Calculated results with some random noise added

Compound, Space group, Case, Method, Remark, Result
wurtzite AlN, P63mc, Ca on Al's site next to Sc on Al's site, approximate HSE06, -, transition level above valence band (+1/0) 0.22 eV
h-BN, -, Mg–B defect pair (Mg_B–B_N), approximate HSE06, -, transition level above valence band (0/-1) 2.19 eV
wurtzite GaN, P63mc, Li on Ga's site, approximate HSE06, -, transition level above valence band (0/-1) 0.98 eV
ZrSiO4, I41/amd, vacancy of Si next to interstitial H, approximate HSE06, the host may rearrange around v_Si–H_i(+1); the host may rearrange around v_Si–H_i(0), transition level above valence band (+1/0) 1.78 eV
c-Si, -, As–vacancy pair (Vac_Si–As_Si), approximate HSE06, -, transition level above valence band (0/-1) 0.55 eV
β-N4Si3, -, Ti–Ge defect pair (Ti_Si–Ge_Si), approximate HSE06, -, transition level above valence band (0/-1) 3.18 eV
monoclinic HfO2, P21/c, W on Hf's site next to a vacancy of Hf, approximate HSE06, W_Hf–v_Hf can rearrange into a lower defect, transition level above valence band (-2/-3) 3.58 eV
beta-Ga2O3, "C2/m, #12", Ga–C defect pair (Ga_i–C_O), approximate HSE06, at or just beyond a band edge in HSE06, transition level above valence band (+1/-1) 4.5 eV
cubic O3Y2, -, Si–Al defect pair (Si_Y–Al_Y), approximate HSE06, -, transition level above valence band (+2/+1) 1.32 eV
N2OSi2, "Cmc21, #36", Al replacing Si, approximate HSE06, -, transition level above valence band (+1/0) 0.19 eV
hexagonal La2O3, P-3m1, Al on La's site next to Al on La's site, approximate HSE06, -, transition level above valence band (+1/0) 1.03 eV
alpha-quartz O2Si, "P3221, #154", Mg–C defect pair (Mg_Si–C_O), approximate HSE06, C_O–Mg_Si(-3) may not be converged; C_O–Mg_Si(-4) may not be converged, transition level above valence band (-3/-4) 7.49 eV
zinc-blende GaAs, F-43m, Ga on As's site, approximate HSE06, -, transition level above valence band (+1/0) -0.2 eV
alpha-Al2O3, -, N–C defect pair (N_O–C_Al), approximate HSE06, C_Al–N_O(-4) has rearranged away from the named sites; C_Al–N_O(-4) may not be converged; C_Al–N_O(-6) can rearrange into a lower defect; C_Al–N_O(-6) has rearranged away from the named sites; some electrons of C_Al–N_O(-6) may be the host's own; C_Al–N_O(-6) may not be converged; the host may rearrange around C_Al–N_O(-6); the host may rearrange around C_Al–N_O(-4), transition level above valence band (-4/-6) 7.85 eV
4H-CSi, -, vacancy–S defect pair (Vac_Si–S_C), approximate HSE06, S_C–v_Si can rearrange into a lower defect, transition level above valence band (0/-1) 1.78 eV
monoclinic ZrO2, P21/c, Al on Zr's site next to Mg on Zr's site, approximate HSE06, the host may rearrange around Al_Zr–Mg_Zr(-1), transition level above valence band (-1/-3) 2.1 eV